Estimates, from a fitted model

# ML-estimated fundamental gap [eV]; ML-estimated thermal conductivity [W/(m K)]; ML-estimated Young's modulus E [GPa]; ML-estimated highest optical mode frequency [THz]; ML-estimated hardness [GPa]
LiTe (lithium telluride) (space group Pnma) | 1.14 1.59 30.3 8.84 0.99
Ga₀.₉₅In₀.₀₅Sb (gallium indium antimonide) | 0.66 13.5 78 6.82 4.13
NdYH₂P₄O₁₄ | 7.36 1.74 85 54.4 4.69
InSnBi₀.₁₅As₀.₈₅Se | 0.47 1.24 44.0 6.75 2.07
Sr₃Al₂P₄ (strontium aluminum phosphide) | 1.98 2.39 81 12.5 5.0
Cs₂VAgSe₄ (cesium vanadium silver selenide) | 1.41 0.56 18.7 10.6 1.09
NaFe₀.₀₇Sn₁.₉₃O₄ (sodium iron tin oxide) | 2.87 4.34 118 22.2 5.7
Na2Ga1.88La0.12SnS6 | 2.71 1.17 33.0 12.5 2.01
Mn₀.₈Mg₀.₂ZnTe₂ (manganese magnesium zinc telluride) | 2.17 2.23 46.3 7.18 1.41
InAs₀.₇₁Sb₀.₂₉ | 0.18 8.1 65 6.45 3.29
Nb2CoS0.25O5.75 (space group Pbcn) | 2.11 2.05 172 25.5 7.7
Li0.5K0.5LuF4 | 10.62 2.68 75 15.5 2.21
GaSb₀.₂As₀.₈ | 0.96 11.6 103 7.92 6.0
NdFeS₃ (neodymium iron sulfide) | 0.72 1.55 94 10.7 3.22
InAs2Se4Br | 1.70 0.69 32.7 7.88 0.94
Rb₂Mo₂Se₂O₁₁ | 3.29 1.24 45.6 29.6 2.34